Estimated by a model fitted to DFT

- cubic Cs2GeF6(110)/cubic BP(110) junction: ML-r²SCAN+rVV10 work of separation 0.4 J/m²
- rock-salt TbN(100)/tetragonal Na2HgO2(001) junction: ML-r²SCAN+rVV10 work of separation 1.6 J/m²
- Pm-3m KMgF3(110) on Fd-3m MgAl2O4(110): ML-r²SCAN+rVV10 work of separation 2.1 J/m²
- orthorhombic Pd3S(001)/rock-salt InTe(100) junction: ML-r²SCAN+rVV10 work of separation 2 J/m²
- R-3c InF3(0001) on R-3c FeBO3(0001): ML-r²SCAN+rVV10 work of separation 0.6 J/m²
- hexagonal Dy(10-11)/cubic LuPd(110) junction: ML-r²SCAN+rVV10 work of separation 2.2 J/m²
- C2/m Ni3Sn4(100) on Fm-3m Al(110): ML-r²SCAN+rVV10 work of separation 2.8 J/m²